SnNb$_{2}$O$_{6}$(100)/Sr$_{2}$TiO$_{4}$(001) stack by ML-r2SCAN+rVV10 with HSE06 band edges → VBO (SnNb$_{2}$O$_{6}$ relative to Sr$_{2}$TiO$_{4}$) 0.84 eV
58.2SiO$_{2}$-28.4In$_{2}$O$_{3}$-13.5Ga$_{2}$O$_{3}$ glass (mol%) by ML-DFT-r2SCAN (remark: a learned potential made the glass) → ε(0) 9.4